These calculated values have been blurred a little, so none is exact.

Checked the approximate r2SCAN Em (3D, upper bound) for diffusion of aluminum-site gallium via aluminum vacancies in θ-aluminum(III) oxide (charge state -3) and got about 3.04 eV.
If approximate r2SCAN is used for carbon hopping between interstitial positions in rutile tin(IV) oxide (charge state +4), the resulting Em (3D, upper bound) is 2.1 eV.
Method: approximate r2SCAN; property: Em (3D, upper bound); structure: nickel hopping between interstitial positions in rhombohedral yttrium oxide fluoride (charge state +2, unpaired electrons: 2) (remark: In r2SCAN the search met a form with two or more host atoms on other elements' sites, 2.5 eV under the path's top); value: about 3.5 eV.
Checked the approximate r2SCAN Em (3D, upper bound) for diffusion of zinc-site calcium via zinc vacancies in zinc monoxide (ZnO) (charge state -2) and got 1.4 eV.
The approximate r2SCAN result for the Em (3D, upper bound) of Ni migration by the interstitial mechanism in ZrSiO4 (I41/amd, zircon-type, charge +2, unpaired electrons: 2) is about 2.3 eV.
